* Bi dissolved in Mo at 900 K: ML-DFT-r2SCAN ΔG_seg (bulk → GB) -1.59 eV
* Ta dissolved in Ti at 500 K: ML-DFT-r2SCAN ΔG_seg (bulk → GB) -0.21 eV
* Li dissolved in W at 800 K: ML-DFT-r2SCAN ΔG_seg (bulk → GB) -0.81 eV
* La dissolved in Ir at 500 K: ML-DFT-r2SCAN ΔG_seg (bulk → GB) -2.19 eV
* In dissolved in Ni at 500 K: ML-DFT-r2SCAN ΔG_seg (bulk → GB) -0.74 eV
* Mg dissolved in Ni at 650 K: ML-DFT-r2SCAN ΔG_seg (bulk → GB) -0.56 eV
* W dissolved in Ta at 400 K: ML-DFT-r2SCAN ΔG_seg (bulk → GB) -0.17 eV
* O dissolved in Ni at 750 K: ML-DFT-r2SCAN ΔG_seg (bulk → GB) -1.29 eV
* Tl dissolved in Al at 550 K: ML-DFT-r2SCAN ΔG_seg (bulk → GB) -0.76 eV
* Sb dissolved in Ni at 900 K: ML-DFT-r2SCAN ΔG_seg (bulk → GB) -0.72 eV
* Mn dissolved in Ag at 550 K: ML-DFT-r2SCAN ΔG_seg (bulk → GB) -0.01 eV
* Rh dissolved in Co at 550 K: ML-DFT-r2SCAN ΔG_seg (bulk → GB) -0.23 eV